Estimates for ideal, clean interfaces

| Formula | Theory | Remark | Work of separation (WoS) [J/m²] |
|---|---|---|---|
| Sr$_3$SnO(100) on RbDyO$_2$(10-14) | ML-r2SCAN+rVV10 | this method failed a lab check: work of separation | 1.3 |
| Ir(111) on Rb$_2$O(110) | ML-r2SCAN+rVV10 | this method failed a lab check: work of separation | 1 |
| CaMg$_2$Sb$_2$(0001) on Sb$_2$S$_3$(100) | ML-r2SCAN+rVV10 | - | 0.5 |
| β-Co(111) on Ba$_2$MgWO$_6$(111) | ML-r2SCAN+rVV10 | this method failed a lab check: work of separation | 0.8 |
| Cu(100) on Ga$_2$Se$_3$(010) | ML-r2SCAN+rVV10 | this method failed a lab check: work of separation | 1.4 |
| R-3m RbNdO2(0001) on R-3 MgPSe3(0001) | ML-r2SCAN+rVV10 | - | 0.3 |
| Al(111) on LaZn$_5$(0001) | ML-r2SCAN+rVV10 | - | 2.3 |
| Ni$_3$P(100) on RbO(001) | ML-r2SCAN+rVV10 | this method failed a lab check: work of separation | 0.5 |
| I4/mcm CuAl2(101) on R-3m GeSb2Te4(0001) | ML-r2SCAN+rVV10 | this method failed a lab check: work of separation | 0.6 |
| TaSi$_2$(0001) on YPt$_3$(100) | ML-r2SCAN+rVV10 | - | 4.9 |
| Pm-3m YbIn(111) on Fm-3m Cu(100) | ML-r2SCAN+rVV10 | - | 2.6 |
| R-3c Zr3O(11-23) on Fm-3m Ag(111) | ML-r2SCAN+rVV10 | - | 2.7 |
| CoGa(110) on WC(11-20) | ML-r2SCAN+rVV10 | - | 3.9 |
| Mo(111) on Nb$_5$N$_6$(0001) | ML-r2SCAN+rVV10 | - | 3 |
| Cu(110) on LaMg$_3$(110) | ML-r2SCAN+rVV10 | - | 2.5 |
| P6222 NbGe2(0001) on an I222 Ag2BaSnSe4(010) substrate | ML-r2SCAN+rVV10 | this method failed a lab check: work of separation | 1.1 |